a-SiZrBOx (Si:Zr:B = 63:28:9); ML-r2SCAN meta-GGA (remark: a learned potential made the glass); static dielectric constant 6.64
amorphous tellurium germanium oxide (Te0.71Ge0.29O2); ML-r2SCAN meta-GGA (remark: a learned potential made the glass); static dielectric constant 16.6
a-Ge–Si–S (29 at.% Ge, 43 at.% Si and 28 at.% S); ML-r2SCAN meta-GGA (remark: a learned potential made the glass); static dielectric constant 13.3
a-Mg-Y-Al-O-N (cation ratio Mg:Y:Al = 73:20:7, N/(N+O) = 0.19); ML-r2SCAN meta-GGA (remark: a learned potential made the glass); static dielectric constant 12.8
a-WInMgOx (W:In:Mg = 64:19:17); ML-r2SCAN meta-GGA (remark: a learned potential made the glass); static dielectric constant 10.5
a-HfNbTiBaOx (Hf:Nb:Ti:Ba = 54:18:15:13); ML-r2SCAN meta-GGA (remark: a learned potential made the glass); static dielectric constant 19.1
amorphous Si70K18Hf12 oxide; ML-r2SCAN meta-GGA (remark: a learned potential made the glass); static dielectric constant 5.86
a-Nb–Te–Se (37 at.% Nb, 28 at.% Te and 35 at.% Se); ML-r2SCAN meta-GGA (remark: a learned potential made the glass); static dielectric constant 19.2
amorphous Pd53Ta36La11 oxide; ML-r2SCAN meta-GGA (remark: a learned potential made the glass); static dielectric constant 18.5
amorphous Ge52Fe25Ta16Si7 oxide; ML-r2SCAN meta-GGA (remark: a learned potential made the glass); static dielectric constant 8.6
a-InSiWOx (In:Si:W = 41:33:26); ML-r2SCAN meta-GGA (remark: a learned potential made the glass); static dielectric constant 9.6
amorphous Hf81Si19 oxynitride with 29% N; ML-r2SCAN meta-GGA (remark: a learned potential made the glass); static dielectric constant 18.7
amorphous Ti62Sc16Ta16Zr6 oxide; ML-r2SCAN meta-GGA (remark: a learned potential made the glass); static dielectric constant 26.5
a-WSiSnOx (W:Si:Sn = 73:23:4); ML-r2SCAN meta-GGA (remark: a learned potential made the glass); static dielectric constant 8.8
amorphous Sb37Hf28Se30S5; ML-r2SCAN meta-GGA (remark: a learned potential made the glass); static dielectric constant 25.7
amorphous Al62Lu25Si13 oxide; ML-r2SCAN meta-GGA (remark: a learned potential made the glass); static dielectric constant 9.3
amorphous Co56Mg40Ge4 oxynitride with 23% N; ML-r2SCAN meta-GGA (remark: a learned potential made the glass); static dielectric constant 12.7
a-Si-Ca-O-N (cation ratio Si:Ca = 82:18, N/(N+O) = 0.29); ML-r2SCAN meta-GGA (remark: a learned potential made the glass); static dielectric constant 7.01
amorphous silicon titanium oxide (Si0.6Ti0.4O2); ML-r2SCAN meta-GGA (remark: a learned potential made the glass); static dielectric constant 7.5
a-InGaSnAlOx (In:Ga:Sn:Al = 46:30:13:11); ML-r2SCAN meta-GGA (remark: a learned potential made the glass); static dielectric constant 13.9
a-SiZrAlOx (Si:Zr:Al = 70:21:9); ML-r2SCAN meta-GGA (remark: a learned potential made the glass); static dielectric constant 6.01
amorphous Sn73Sr27 oxide; ML-r2SCAN meta-GGA (remark: a learned potential made the glass); static dielectric constant 13.8
a-AlMgLaOx (Al:Mg:La = 56:33:11); ML-r2SCAN meta-GGA (remark: a learned potential made the glass); static dielectric constant 10.9
amorphous Si43Sc31Ta26 oxide; ML-r2SCAN meta-GGA (remark: a learned potential made the glass); static dielectric constant 10.3
a-Al-Zr-O-N (cation ratio Al:Zr = 81:19, N/(N+O) = 0.15); ML-r2SCAN meta-GGA (remark: a learned potential made the glass); static dielectric constant 11.8
a-InSnMgOx (In:Sn:Mg = 62:26:12); ML-r2SCAN meta-GGA (remark: a learned potential made the glass); static dielectric constant 15.3
amorphous La70Ti24Ta6 oxide; ML-r2SCAN meta-GGA (remark: a learned potential made the glass); static dielectric constant 24.7
amorphous Lu32Al27Hf24Ti17 oxide; ML-r2SCAN meta-GGA (remark: a learned potential made the glass); static dielectric constant 16.0
a-Hf–C–H (66 at.% Hf, 26 at.% C and 8 at.% H, 2.543 g/cm3); ML-r2SCAN meta-GGA (remark: a learned potential made the glass); static dielectric constant 16.7
amorphous In40Si34As26 oxide; ML-r2SCAN meta-GGA (remark: a learned potential made the glass); static dielectric constant 9.1
amorphous Si70Y16Ca14 oxynitride with 48% N; ML-r2SCAN meta-GGA (remark: a learned potential made the glass); static dielectric constant 10.1
a-ZrTaOx (Zr:Ta = 63:37); ML-r2SCAN meta-GGA (remark: a learned potential made the glass); static dielectric constant 22.2